# Properties predicted by machine learning for materials that may not exist (not first-principles results)

With ML-r2SCAN meta-GGA, we obtain for a (10$\bar{1}$0)-oriented surface of hexagonal PdGa in P6$_{3}$/mmc a vacuum work function of 4.36 eV.
With ML-DFT (PBEsol), we obtain for hexagonal PdB$_{2}$ in P6/mmm an electron-phonon resistivity at 300 K of 11.1 μΩ cm.
Calculations on orthorhombic Sr$_{3}$BeZn$_{15}$Ga$_{3}$Co$_{3}$ in Pmc2$_{1}$ with ML-r2SCAN+rVV10 yield a plasma energy ħω_p of 2.48 eV.
With ML-r2SCAN with HSE06's shift, we obtain for amorphous Ni48Ti43Ba9 oxide (remark: a learned potential made the glass; this method failed a lab check) a predicted E$_{g}$ (Tauc) of 4.05 eV.
With ML-r2SCAN meta-GGA, we obtain for a (211)-oriented surface of cubic SrP$_{6}$ in Pm$\bar{3}$m a vacuum work function of 4.33 eV.
With ML-r2SCAN meta-GGA, we obtain for CaTi2VN4 in P2/c a compression modulus of 225 GPa.
With ML-r2SCAN meta-GGA, we obtain for orthorhombic YPd$_{5}$La$_{2}$ in Immm a plasma energy ħω_p of 3.46 eV.
With ML-r2SCAN+rVV10 with HSE06 band edges, we obtain for Ibam Ba$_{2}$ZnSb$_{2}$(010) on top of P6$_{3}$mc ZnO(10$\bar{1}$0) a band offset VBM(Ba$_{2}$ZnSb$_{2}$) − VBM(ZnO) of 2.56 eV.
With ML-r2SCAN+rVV10, we obtain for orthorhombic AgNaSc$_{2}$O$_{4}$ in Pbcm a predicted E$_{gap}$ of 3.08 eV.
Calculations on the (116) surface of VIn2 in I41/amd with ML-r2SCAN meta-GGA yield an E$_{ads}$(H) from r2SCAN of -0.41 eV.
Calculations on orthorhombic EuAlCrO$_{4}$ in P222$_{1}$ with ML-HSE06 hybrid DFT yield a predicted E$_{gap}$ of 1.92 eV.
With ML-r2SCAN+rVV10 with HSE06 band edges, we obtain for Fm$\bar{3}$m Ca(100) on F$\bar{4}$3m ZnS(110), coincidence cell 2 (remark: this method failed a lab check) an n-type SBH of 0.97 eV.
With ML-r2SCANh, we obtain for In11Al12Ge2As23 in P3m1 a predicted E$_{gap}$ of 0.67 eV.
Calculations on the PtTe/1L-GaS contact with ML-r2SCAN+rVV10 yield an unrelaxed separation energy per unit area of 0.26 J/m^2.
Calculations on the (130) surface of BaMgAgGa2 in Imm2 with ML-RPBE yield a S adsorption energy (RPBE) of -1.79 eV.
With ML-r2SCAN meta-GGA, we obtain for a-IWO (In:W = 75:25) (remark: a learned potential made the glass) an ε$_{s}$ of 16.5.
With ML-r2SCAN meta-GGA, we obtain for a Na/ZnO(000$\bar{1}$) Schottky contact an interfacial energy of -0.59 J/m^2.
With ML-r2SCAN with HSE06 band edges, we obtain for α-FeSi2 on β-Ga2O3(100) (remark: this method failed a lab check) an n-type SBH of 0.26 eV.
With ML-r2SCAN meta-GGA, we obtain for V8B8TeC2 in C2/c a ΔE$_{f}$ of -0.68 eV atom⁻¹.
With ML-HSE06 hybrid DFT, we obtain for monoclinic C$_{4}$H$_{4}$Ag$_{2}$F$_{6}$ in Cc an ε$_{inf}$ of 2.43.
Calculations on a-Te-Al-La-Pb-O (cation ratio Te:Al:La:Pb = 54:20:16:10) with ML-r2SCAN+rVV10 (remark: a learned potential made the glass) yield a dens. of 5.55 g/cm^3.
With ML-DFT (PBEsol), we obtain for the (310) surface of Zr3Si2 in P4/mbm a vacuum work function of 3.80 eV.
With ML-DFT (PBEsol), we obtain for triclinic copper metaphosphate (CuP$_{2}$O$_{6}$) in P$\bar{1}$ a modulus of rigidity of 25.2 GPa.
Calculations on Fm$\bar{3}$m CoSi$_{2}$(111) on P$\bar{4}$m2 Si$_{3}$Ge(110) [diamond structure (100)] with ML-r2SCAN+rVV10 (remark: this method failed a lab check) yield a work of separation of 2.44 J/m^2.
Calculations on tetragonal SrGeN$_{2}$ in I$\bar{4}$2d with ML-HSE06 hybrid DFT yield a predicted E$_{gap}$ of 3.89 eV.
Calculations on a Zr$_{2}$Rh/AlGaSb$_{2}$(001) Schottky contact with ML-r2SCAN meta-GGA yield an interfacial energy of 0.01 J/m^2.
With ML-HSE06 + SOC, we obtain for an Al$_{0.5625}$Ga$_{0.4375}$N/In$_{0.375}$Ga$_{0.625}$N heterostructure, coherently strained to (0001)-oriented GaN (remark: this method failed a lab check) a band offset VBM(Al$_{0.5625}$Ga$_{0.4375}$N) − VBM(In$_{0.375}$Ga$_{0.625}$N) of -0.75 eV.
With ML-r2SCAN+U, we obtain for rhombohedral K$_{2}$Fe$_{8}$O$_{13}$ in R$\bar{3}$m a ΔE$_{f}$ of -1.72 eV atom⁻¹.
Calculations on monoclinic C$_{6}$H$_{6}$BeCl$_{2}$N$_{4}$ in P2$_{1}$/c with ML-HSE06 hybrid DFT yield a predicted E$_{gap}$ of 4.37 eV.
With ML-DFT-LDA, we obtain for Ag2Hf6N5 in P-3m1 a compression modulus of 218 GPa.
With ML-r2SCAN meta-GGA, we obtain for a stack with a mixed oxide of gadolinium (75%) and zirconium (25%) between amorphous SiO$_{2}$ and amorphous HfO$_{2}$ (remark: a learned potential made the glass; this method failed a lab check; the HfO2 is largely crystalline) a shift in threshold voltage of -0.352 V.
Calculations on orthorhombic MgAl$_{3}$GeN$_{5}$ in Cmc2$_{1}$ with ML-r2SCAN meta-GGA yield a modulus of rigidity of 115 GPa.